Learned estimates of DFT results for possibly hypothetical materials

K$_{2}$WO$_{2}$F$_{4}$ (space group Pbcn, no. 60) | ML-r²SCAN | cohesive energy: 4.98 eV/atom
Ba$_{2}$PdP (space group P2$_{1}$/m, no. 11) | ML-r2SCAN+rVV10 | cohesive energy: 4.01 eV/atom